Estimates for ideal, clean interfaces

Compound; Method; Remark; Result
Im-3m V(110) on Pnnm In4Te3(010); ML-r2SCAN+rVV10; this method failed a lab check: work of separation; work of separation (WoS) 2.04 J/m2
cubic NaBr(100) grown on tetragonal SnO2(100); ML-r2SCAN+rVV10; -; work of separation (WoS) 0.29 J/m2
stannite Ag2ZnSnS4(001) grown on rock-salt LiF(100); ML-r2SCAN+rVV10; -; work of separation (WoS) 0.28 J/m2
hcp Er(0001) grown on rock-salt NdTe(100); ML-r2SCAN+rVV10; -; work of separation (WoS) 1.61 J/m2
P6/mmm YbSi2(10-11) on Fm-3m NaBr(100); ML-r2SCAN+rVV10; this method failed a lab check: work of separation; work of separation (WoS) 0.35 J/m2
cubic YMg(110) grown on hexagonal MoN(10-10); ML-r2SCAN+rVV10; -; work of separation (WoS) 3.21 J/m2
orthorhombic Cu3Sn(001) grown on orthorhombic BaCO3(001); ML-r2SCAN+rVV10; this method failed a lab check: work of separation; work of separation (WoS) 0.47 J/m2
cubic ZrB12(111) grown on B2 TiRe(111); ML-r2SCAN+rVV10; -; work of separation (WoS) 6.29 J/m2
rock-salt HoS(100) grown on C15 PrMg2(100); ML-r2SCAN+rVV10; -; work of separation (WoS) 1.27 J/m2
hexagonal Sc5Si3(0001) grown on hexagonal NiSb(10-10); ML-r2SCAN+rVV10; -; work of separation (WoS) 2.34 J/m2
Cmcm NiB(111) on I41/amd Mo2N(100); ML-r2SCAN+rVV10; -; work of separation (WoS) 3.51 J/m2
monoclinic TaAs2(10-1) grown on orthorhombic MoP2(021); ML-r2SCAN+rVV10; -; work of separation (WoS) 1.42 J/m2
orthorhombic Fe3C(010) grown on bcc W(110); ML-r2SCAN+rVV10; -; work of separation (WoS) 5.57 J/m2
B2 TbMg(111) grown on tetragonal MoSi2(001); ML-r2SCAN+rVV10; -; work of separation (WoS) 2.95 J/m2
Pm-3m HoTl(111) on P42/mnm TiO2(101); ML-r2SCAN+rVV10; this method failed a lab check: work of separation; work of separation (WoS) 2.77 J/m2
TiSi2(010) (Fddd) grown on orthorhombic SrCaSi(001); ML-r2SCAN+rVV10; this method failed a lab check: work of separation; work of separation (WoS) 1.89 J/m2
cubic LaRu2(111) grown on L12 VIr3(100); ML-r2SCAN+rVV10; -; work of separation (WoS) 3.88 J/m2
fcc Ag(100) grown on cubic MgTe2(100); ML-r2SCAN+rVV10; this method failed a lab check: work of separation; work of separation (WoS) 0.82 J/m2
hexagonal ZnS(0001)A grown on trigonal HfS2(0001); ML-r2SCAN+rVV10; -; work of separation (WoS) 0.07 J/m2
cubic ScAl3(110) grown on B2 HoRh(111); ML-r2SCAN+rVV10; -; work of separation (WoS) 3.53 J/m2
P42/mnm RuO2(100) on P42/mnm MnO2(110); ML-r2SCAN+rVV10; this method failed a lab check: work of separation; work of separation (WoS) 1.5 J/m2
hexagonal NbB2(0001) grown on Mn5Si3-type Y5Si3(0001); ML-r2SCAN+rVV10; -; work of separation (WoS) 3.47 J/m2
tetragonal Ta3B2(110) grown on orthorhombic CaBr2(110); ML-r2SCAN+rVV10; this method failed a lab check: work of separation; work of separation (WoS) 0.64 J/m2
cubic Pd3Sn(111) grown on hexagonal Nd(0001); ML-r2SCAN+rVV10; -; work of separation (WoS) 3 J/m2
L12 HfIr3(111) grown on α-GaGeTe(0001); ML-r2SCAN+rVV10; this method failed a lab check: work of separation; work of separation (WoS) 1.22 J/m2
Im-3m Mo(110) on I-42m V3S(110); ML-r2SCAN+rVV10; -; work of separation (WoS) 4.07 J/m2
cubic VN(100) grown on cubic Ge(110); ML-r2SCAN+rVV10; this method failed a lab check: work of separation; work of separation (WoS) 1.38 J/m2
Li(110) in contact with Al2O3(01−12) (corundum type); ML-r2SCAN+rVV10; this method failed a lab check: a work of adhesion's change between two substrates; interfacial cleavage energy 1.22 J/m2
tetragonal Hf3Ge(100) grown on CsCl-type HoHg(110); ML-r2SCAN+rVV10; -; work of separation (WoS) 2.83 J/m2
cubic Fe(110) grown on cubic ScSe(100); ML-r2SCAN+rVV10; -; work of separation (WoS) 1.98 J/m2
fcc Ag(111) grown on tetragonal AgInSe2(101); ML-r2SCAN+rVV10; this method failed a lab check: work of separation; work of separation (WoS) 0.96 J/m2
tetragonal Ti5Te4(110) grown on orthorhombic Ag3Sn(021); ML-r2SCAN+rVV10; -; work of separation (WoS) 0.77 J/m2